These calculated values have been blurred a little, so none is exact.

The approximate HSE06 + spin-orbit coupling data give the ΔΦBn for the Se-doped a-Ti0.50Si0.50/Si contact (wide-cell sample 1, dopant on Si site 8 in plane 5, with 4 Si neighbors) as about -0.3 eV.
If approximate r²SCAN is used for Pd solute in Cu at 550 K, the resulting grain boundary segregation free energy is -0.18 eV.
Property: segregation energy E_seg from the bulk; system: the arsenic dopant replacing silicon at site 1 of atomic plane 3 (coordinated by 4 Si) at the interface between silicon and amorphous Ti0.33Si0.67, sample 4; approximate HSE06 + spin-orbit coupling value: about -0.81 eV.
Here the VBO (first layer − the second layer) for the Cd0.75Mg0.25S0.3125Se0.625Te0.0625/CdS0.5Se0.3125Te0.1875 heterojunction, pseudomorphic on GaSb(001) is given by approximate HSE06 + spin-orbit coupling as -0.4 eV.
Q: What is the approximate r²SCAN association energy (La_{Hf}′ + Sr_{Hf}× ⇌ (La_{Hf}–Sr_{Hf})′, positive means attraction) for La on Hf's site next to Sr on Hf's site in monoclinic HfO2 (P21/c) (remark: the host may rearrange around La_Hf–Sr_Hf(-1); the host may rearrange around Sr_Hf(0))? A: 0.4 eV.
Approximate HSE06 | a Bi_{Si}-Al_{Si} pair in silicon (Si) | association energy (EF = Ev + Eg/2, positive means attraction) | about 0.91 eV
With the approximate r2SCAN (VASP, relaxed, force limit: 0.015) functional, the ΔΦBn for a substitutional Se dopant on the Si site with 4 Ti and 3 Si neighbours (site 1) in an amorphous Ti0.50(Si,Ge)0.50 contact layer on Si0.5Ge0.5 (sample 4) works out to 0.02 eV.
Based on approximate r2SCAN with HSE06 band edges, the hole Schottky barrier for the Ti2Cu3–Si (111) interface (remark: this method failed its lab check) is estimated at 1.1 eV.
Property: CBO (top layer − the bottom layer); system: 1L-PtSSe/1L-In2Se3-oct; approximate r2SCAN+rVV10 with HSE06 band edges value: about 1.36 eV.
The approximate HSE06 functional places the Ec − ε(+1/0) for a F_{i}-Ti_{Zr} pair in monoclinic zirconia (P2_1/c) (remark: Ti_Zr–F_i(+1) can rearrange into a lower defect; Ti_Zr–F_i(+1) is lower with its parts further apart; the host may rearrange around Ti_Zr–F_i(+1); a lower state of Ti_Zr–F_i(+1) may be missing; the host may rearrange around Ti_Zr–F_i(0); Ti_Zr–F_i can rearrange into a lower defect) at about 4.58 eV.
At the approximate r2SCAN+rVV10 with HSE06 band edges level, the VBO (bottom layer − the top layer) for 1L-MoTeS/1L-GaS (remark: this method failed a lab check: barrier for holes) is -0.57 eV.
Turning to a Li_{i}-Zr_{Hf} pair in baddeleyite-type hafnium oxide (remark: some electrons of Zr_Hf–Li_i(0) may be the host's own; some electrons of Zr_Hf–Li_i(-1) may be the host's own), the approximate PBE0 ε(0/-1) − Ev amounts to about 5.42 eV.
Approximate r²SCAN partition energy in Si0.5Ge0.5 relative to Ge for As in place of Ge or Si at the interface of Si0.5Ge0.5 on Ge(001) (1.55×10¹⁴ per cm²) (remark: the alloy is an ordered stand-in): about -0.26 eV.
The short answer is that the approximate r2SCAN+rVV10 with HSE06 band edges hole Schottky barrier for ML MoS2 contacted by Cu (100) (remark: this method failed a lab check: a barrier's change between two contacts, against spectra) is about 1.4 eV.
